Estimates, from a fitted model

Columns: ML-estimated elastic constant C44 [GPa]; ML-estimated volume per atom [Å³ per atom]; ML-estimated Debye θ [K]; ML-estimated heat of formation [eV/atom]
AlFeNi2 120 11.94 390 -0.34
Ge₀.₉P₀.₁ 46.4 21.5 330 -0.03
MgLa2O4 80 13.77 450 -3.52
Sn0.97Ge0.03F2 7.7 17.92 150 -2.31
Ba0.05Sr0.95Se 23.5 30.6 260 -2.33
HfRu2 71 16.01 310 -0.40
rubidium hexafluorotitanate 12.6 16.41 250 -3.44
Ca₅In intermetallic 16.2 38.1 230 -0.25